Estimates, from a fitted model

# ML-estimated band-gap energy [eV]; ML-estimated melting point [K]; ML-estimated bulk modulus [GPa]; ML-estimated characteristic Debye temperature [K]
Cu2GeTe0.1Se2.9 = 0.91 956 62 250
Pb3SiRuO7 = 1.84 1275 59 240
CdSi2Ag2S6 = 2.80 1115 43.7 240
K2BaSn2Se6 = 2.06 974 18.2 160
NiTeH2Se5 = 1.21 609 26.3 190
CsYbTlHS3 = 2.15 1017 26.6 170
BiH12C17N2F5 = 2.27 511 12.0 240
Cs3F20 = 3.80 230 8.8 140